Machine-learning estimates, not calculations

3C-SiC, interstitially diffusing In, q = +3
functional: ML-predicted HSE06
migration barrier: 3.53 eV